These calculated values have been blurred a little, so none is exact

According to approximate DFT-HSE06, an Al_Ge-P_Ge pair in alpha-quartz GeO₂ has a pairing energy ((Al_Ge-P_Ge)⁺¹ from Al_Ge⁰ + P_Ge⁺¹, energy cost of separating the pair) of 0.32 eV.